Estimates, from a fitted model

Columns: ML-estimated highest optical phonon frequency [cm⁻¹]; ML-estimated θ_D [K]; ML-estimated bulk modulus [GPa]; ML-estimated thermal conductivity [W/(cm K)]
Cr2S4Si [C2/m]: 552 350 48.8 0.0217
Eu3In4Ir6S18: 376 246 89 0.0264
AgO8PdS2: 1204 259 37.9 0.0231
Ca11Sb8Sn3: 211 241 42.3 0.0136
O2P: 1339 350 25.5 0.050
Al2Ga4O9: 791 659 200 0.095
Cs2Hf0.99Mn0.01Cl6: 324 141 12.6 0.0074
CsF3V: 439 304 51 0.0173